ML-DFT (r2SCAN) predicts that Ca2AgSbS4 (space group Fmm2) (at 300 K) has a κ_lat without phonon-isotope scattering of 1.02 W m⁻¹ K⁻¹.